Please note that all values here are machine-learned estimates of the indicated method's results, not actual calculations or measurements. Some random noise has been added.

With surrogate r2SCAN, the relaxed work of adhesion for the Zn(0001)/rhombohedral trifluoride-type AlF3(01-12) interface with Mn at 0.67 monolayer coverage (remark: not checked against measurements) is about 0.3 J/m².
Next is the Au(001)/rutile-type GeO2(100) stack with B at an areal density of 11.9 nm^-2 between the layers (remark: this method failed a lab check: a work of adhesion's change between two substrates), where surrogate r2SCAN+rVV10 puts the film-substrate work of separation (including relaxation, with the impurity remaining on the surface where it is more stable) at 1.21 J/m².
For a system consisting of Ag(111) on Ti-ended Mn5Si3-type Ti5Si3(10-11) with O impurities at 9.8e14 cm⁻² between them (remark: not checked against measurements), the surrogate r2SCAN work of separation (relaxed, with the impurity staying on whichever surface gives the lower energy) is 0.4 J/m2.
The surrogate r2SCAN functional places the impurity-modified work of separation for the Nb(110)/Ti2N(111) (anti-rutile structure) stack with 0.44 ML of Cl between the layers (remark: not checked against measurements) at about 0.3 J/m2.
Surrogate r2SCAN+rVV10 predicts the work of adhesion (energy per area to part the interface into relaxed surfaces, leaving the impurity where the energy is lower) for Sn(100) deposited over N impurities at 4.8e14 cm⁻² on SiO2(111) (α-cristobalite structure) (remark: this method failed a lab check: a work of adhesion's change between two substrates) to be 1.1 J/m².
